Task: estimate the ML-r2SCAN shifted to the HSE06 gap result for triclinic Ca3SiO4Br2 [P-1, #2].
Answer: long-wavelength refractive index 1.75

Task: estimate the ML-r²SCAN result for GaMoB2 [Amm2].
Answer: width of the hyperbolic region 0.082 eV